formula	space group	system	functional	result
SiS2	Pbam	neutral S vacancy (VS), S-rich growth conditions	ML-r2SCAN+rVV10	defect formation energy 2.40 eV
fluorine in hexagonal close-packed cobalt at 400 K	-	-	ML-r2SCAN	free energy of segregation to grain boundaries -1.16 eV